These calculated values have been blurred a little, so none is exact.

For the conduction offset (film less substrate) of R-3m TlBiS2(0001) on P63/mmc MnTe(0001), approximate r2SCAN+rVV10 with HSE06 band edges yields about -0.10 eV.
In the approximate r²SCAN description of magnesium sitting on gallium or indium sites where the In$_{0.25}$Ga$_{0.75}$As layer meets the underlying GaAs(001) (impurity sheet density 1.56×10¹⁴ cm⁻²), the partition energy (inside In0.25Ga0.75As less inside GaAs) is -0.4 eV.
For the conduction offset (film less substrate) of KZnF$_{3}$(100) (Pm$\bar{3}$m) on a Cs$_{2}$TeBr$_{6}$(100) (Fm$\bar{3}$m) substrate, approximate r2SCAN+rVV10 with HSE06 band edges yields 1.1 eV.
The value we adopt for the approximate r2SCAN+rVV10 with HSE06 band edges conduction offset (film less substrate) of AgBr(100) (Fm$\bar{3}$m) on a SrS$_{2}$(112) (I4/mcm) substrate is -1.8 eV.
Next is migration of the Cl$_\text{O}$–Vac$_\text{O}$ pair in GeO$_{2}$ (P3$_{1}$21, α-quartz, 1+ charge state), where approximate HSE06 puts the top of the highest hop in which the guest moves at 3.82 eV.
Here the shift of the electron barrier for the As-on-Si defect in atomic layer 3 (site 4, next to 4 Si atoms) of the Si/amorphous Ti$_{0.50}$Si$_{0.50}$ junction, sample 26 is given by approximate r2SCAN (Ansatz, unrelaxed, k points: 2) as about -0.3 eV.
If approximate r²SCAN is used for strontium substituting for hafnium adjacent to hydrogen at an interstitial site in baddeleyite-type HfO$_{2}$ (remark: the host may rearrange around Sr_Hf–H_i(+1)), the resulting metastable transition level above valence band (+1/0) is about -0.3 eV.
Approximate r²SCAN | Sn in place of Al, Ga or In at the interface of In0.5Al0.5P on In0.5Ga0.5P(001) (0.78×10¹⁴ per cm²) | segregation energy (from the interior of In0.5Ga0.5P) | about 0.1 eV
Entry for beryllium sitting on aluminum or gallium sites where the Al$_{0.25}$Ga$_{0.75}$N layer meets the underlying GaN(0001) (impurity sheet density 2.85×10¹⁴ cm⁻²): approximate HSE06 partition energy (inside Al0.25Ga0.75N less inside GaN) = 0.00 eV.
If you need the hole barrier for the MgY/Si(111) metal-semiconductor junction (remark: this method failed its lab check), approximate r2SCAN with HSE06 band edges gives about 0.8 eV.
In approximate r2SCAN+rVV10 with HSE06 band edges, the hole barrier associated with WC(10$\bar{1}$0) (P$\bar{6}$m2) deposited on BaSrTi$_{2}$O$_{6}$(110) (I4mm) [perovskite (100)] (remark: this method failed a lab check: a barrier's change between two metals on one substrate) is 1.94 eV.
For nitrogen substituting for oxygen adjacent to nitrogen substituting for oxygen in ZrSiO$_{4}$ (I4$_{1}$/amd), the metastable transition level above valence band (+2/+1) expected from approximate r²SCAN is about 0.95 eV.
The hole barrier from the lower sheet into the upper for ZrSeS/HfS$_{2}$ bilayer (remark: this method failed a lab check: barrier for holes), according to approximate r2SCAN+rVV10 with HSE06 band edges, is -0.91 eV.
In approximate HSE06, the binding energy (positive if they attract) (between neutral defects) associated with carbon on a lattice site adjacent to lithium at an interstitial site in Si-I is about -0.37 eV.
Within the approximate HSE06 approximation, the shift of the band offsets (In0.5Al0.5P less In0.5Ga0.5P) for N substituting for P at the In$_{0.5}$Al$_{0.5}$P/In$_{0.5}$Ga$_{0.5}$P(001) heterointerface (impurity sheet density 1.55×10¹⁴ cm⁻²) takes the value about 0.0 eV.
Within the approximate HSE06 approximation, the top of the highest hop in which the guest moves for migration of the Mg$_\text{Al}$–Vac$_\text{Al}$ pair in Al$_{2}$O$_{3}$ (R$\bar{3}$c, corundum, 4- charge state) (remark: 1 of the search's elastic bands or relaxations gave no result, which could hide a lower path; The guest and the vacancy have formal charges of one sign, so they may repel, and be kept together only by the definition) takes the value 2.15 eV.
